Machine-learning estimates, not calculations

niobium carbide (100) (Fm3̄m) covered by titanium monoboride (101) (Pnma) by ML-r2SCAN+rVV10 => ideal work of separation 3.51 J m⁻²
lead(111)–TiSi-terminated pentatitanium trisilicide (101̄1) interface by ML-r2SCAN+rVV10 (remark: this method has passed no lab check, and failed one on pairs that react) => ideal work of separation 1.68 J m⁻²
Pm-3m HoRh(110) on R-3m As(0001) by ML-r2SCAN+rVV10 => ideal work of separation 1.91 J m⁻²
aluminum(100) (Fm3̄m) covered by palladium diantimonide (110) (Pa3̄) by ML-r2SCAN+rVV10 => ideal work of separation 1.94 J m⁻²
Fd-3m LiZn(110) on Cmcm Gd3NbO7(100) by ML-r2SCAN+rVV10 (remark: this method failed a lab check: work of separation) => ideal work of separation 1.54 J m⁻²
PtIn₂(111) (Fm3̄m) covered by Ba₃SnO(111) (Pm3̄m) by ML-r2SCAN+rVV10 => ideal work of separation 1.59 J m⁻²
BaCu₂S₂(101) (Pnma) covered by zirconium ditelluride (0001) (P3̄m1) by ML-r2SCAN+rVV10 (remark: this method failed a lab check: work of separation) => ideal work of separation 0.51 J m⁻²
Re(0001) on Ta2O5(100) (B-type pentoxide structure) by ML-r2SCAN+rVV10 (remark: this method failed a lab check: a work of adhesion's change between two substrates) => ideal work of separation 1.3 J m⁻²
Pt₅Se₄(001) (P2₁/c) covered by tantalum tetratelluride (110) (P4/mcc) by ML-r2SCAN+rVV10 => ideal work of separation 0.54 J m⁻²
silver(111) (Fm3̄m) covered by tungsten carbide (112̄0) (P6̄m2) by ML-r2SCAN+rVV10 => ideal work of separation 2.63 J m⁻²
thulium nitride (100) (Fm3̄m) covered by gallium germanium telluride (0001) (R3̄m) by ML-r2SCAN+rVV10 => ideal work of separation 0.44 J m⁻²
P-6m2 WC(11-20) on Cmcm CsCuO(110) by ML-r2SCAN+rVV10 (remark: this method failed a lab check: work of separation) => ideal work of separation 0.61 J m⁻²
lanthanum(001)–lithium oxide (111) interface by ML-r2SCAN+rVV10 (remark: this method failed a lab check: a work of adhesion's change between two substrates) => ideal work of separation 0.45 J m⁻²
PdCu₃(100) (Pm3̄m) covered by Pd₇Se₄(010) (P2₁2₁2) by ML-r2SCAN+rVV10 => ideal work of separation 2.52 J m⁻²
cerium(001)–iridium oxide (110) interface by ML-r2SCAN+rVV10 (remark: this method has passed no lab check, and failed one on pairs that react) => ideal work of separation 5.55 J m⁻²
Pm-3m LaZn(110) on Pm-3m TmTl(111) by ML-r2SCAN+rVV10 => ideal work of separation 1.86 J m⁻²
tantalum nitride (101̄1) (P6̄2m) covered by lutetium monosulfide (100) (Fm3̄m) by ML-r2SCAN+rVV10 => ideal work of separation 2.25 J m⁻²
KYS₂(101̄4) (R3̄m) covered by TiRe(110) (Pm3̄m) by ML-r2SCAN+rVV10 (remark: this method failed a lab check: work of separation) => ideal work of separation 1.49 J m⁻²
lutetium(101̄1) (P6₃/mmc) covered by vanadium nitride (100) (Fm3̄m) by ML-r2SCAN+rVV10 => ideal work of separation 2.84 J m⁻²
niobium diboride (101̄1) (P6/mmm) covered by LuMg(110) (Pm3̄m) by ML-r2SCAN+rVV10 => ideal work of separation 2.99 J m⁻²
strontium fluoride (111) (Fm3̄m) covered by FeCo(110) (Pm3̄m) by ML-r2SCAN+rVV10 (remark: this method failed a lab check: work of separation) => ideal work of separation 0.56 J m⁻²
R-3m B6As(0001) on P-3m1 CaMg2N2(0001) by ML-r2SCAN+rVV10 => ideal work of separation 1.91 J m⁻²
lithium sulfide (111) (Fm3̄m) covered by Ti₆O(101̄0) (P3̄1c) by ML-r2SCAN+rVV10 (remark: this method failed a lab check: work of separation) => ideal work of separation 1.39 J m⁻²
P63/mmc Ti2AlC(0001) on I4/mmm In(110) by ML-r2SCAN+rVV10 => ideal work of separation 2.96 J m⁻²